| Crystal | Symmetry | System | Method | E_vac − EF [eV] |
|---|---|---|---|---|
| Cr2Bi4RuAu3 | P-42m, No. 111 | (110) facet | ML-r2SCAN meta-GGA | 4.24 |
| Zr21Ta7Ti4 | Pm, No. 6 | (101) facet | ML-r2SCAN meta-GGA | 3.58 |
| AuBa3Cu5Ag | P21/m, No. 11 | (10-3) facet | ML-r2SCAN meta-GGA | 2.65 |
| FeZnP | Pnma, No. 62 | (100) facet | ML-r2SCAN meta-GGA | 4.47 |